Estimated by a model fitted to DFT

Fm-3m NaCl(100) with an I4/mmm Ca4As2O(001) overlayer | estimated r2SCAN+rVV10 | ideal work of separation 0.4 J/m²
Cmcm VB(111) on P6222 NbGe2(10-10) | estimated r2SCAN+rVV10 | ideal work of separation 3.9 J/m²
Pd-terminated PdCoO2(0001)/Y(0001) interface | estimated r2SCAN+rVV10 (remark: this method has passed no lab check, and failed one on pairs that react) | ideal work of separation 5 J/m²
I4/mcm Cr5B3(112) on P4/mmm TiAl(101) | estimated r2SCAN+rVV10 | ideal work of separation 4.7 J/m²
Fm-3m CdO(100) with a R-3c RhF3(10-14) overlayer | estimated r2SCAN+rVV10 | ideal work of separation 1.4 J/m²
Cmcm NiB(010) with a Fm-3m Co(111) overlayer | estimated r2SCAN+rVV10 | ideal work of separation 3.8 J/m²
P6_3/mmc V2AlC(10-10) with a Pm-3m Ti3InN(100) overlayer | estimated r2SCAN+rVV10 | ideal work of separation 2.7 J/m²
Fm-3m Co2MnGa(110) on Fm-3m PtSn2(111) | estimated r2SCAN+rVV10 | ideal work of separation 2.1 J/m²
Pn-3m SiC2N4(111) with a P6/mmm SrPd5(0001) overlayer | estimated r2SCAN+rVV10 (remark: this method failed a lab check: work of separation) | ideal work of separation 1.4 J/m²
Pmc2_1 AlGaN2(010) [wurtzite (10-10)] with a Fm-3m PrH2(110) overlayer | estimated r2SCAN+rVV10 (remark: this method failed a lab check: work of separation) | ideal work of separation 1.7 J/m²
P4_2/mnm RuIn3(001) with a Pbcn Mo2C(111) overlayer | estimated r2SCAN+rVV10 (remark: this method failed a lab check: work of separation) | ideal work of separation 2.9 J/m²
Fm-3m Co2FeAl(100) with a P-3m1 Ag2F(10-10) overlayer | estimated r2SCAN+rVV10 | ideal work of separation 2.9 J/m²
C2/m Ni3Sn4(001) with an I4/mcm W2B(001) overlayer | estimated r2SCAN+rVV10 | ideal work of separation 4.1 J/m²
ZnTiO3(10−14)/K(110) interface | estimated r2SCAN+rVV10 (remark: this method failed a lab check: a work of adhesion's change between two substrates) | ideal work of separation 0.9 J/m²
Cc Ga2Se3(010) with a Fm-3m Na2S(111) overlayer | estimated r2SCAN+rVV10 | ideal work of separation 0.5 J/m²
Pna2_1 MgSiN2(010) with a Pnma Cs2S(100) overlayer | estimated r2SCAN+rVV10 | ideal work of separation 0.5 J/m²
Ta(110) on Al-ended AlB2(0001) (aluminium diboride structure) | estimated r2SCAN+rVV10 (remark: this method has passed no lab check, and failed one on pairs that react) | ideal work of separation 4.5 J/m²
P-3m1 Pd3P2S8(0001) with a P6_3/mmc Zn(0001) overlayer | estimated r2SCAN+rVV10 (remark: this method failed a lab check: work of separation) | ideal work of separation 0.2 J/m²
Pnna BiNbO4(010) with a Fm-3m Al(100) overlayer | estimated r2SCAN+rVV10 (remark: this method failed a lab check: work of separation) | ideal work of separation 0.4 J/m²
R-3m NaInS2(10-14) with a Fm-3m BaO(100) overlayer | estimated r2SCAN+rVV10 | ideal work of separation 0.8 J/m²
La(001) on WSi2(110) (molybdenum disilicide structure) | estimated r2SCAN+rVV10 (remark: this method has passed no lab check, and failed one on pairs that react) | ideal work of separation 2.7 J/m²
P4/mmm FePt(001) with a Pnma Ir3Si4(100) overlayer | estimated r2SCAN+rVV10 | ideal work of separation 4.2 J/m²
P-3m1 TiTe2(0001) with an Im-3m Nb(110) overlayer | estimated r2SCAN+rVV10 | ideal work of separation 1.9 J/m²
R-3m RbHoSe2(10-11) on Pna21 MgGeN2(100) | estimated r2SCAN+rVV10 | ideal work of separation 0.8 J/m²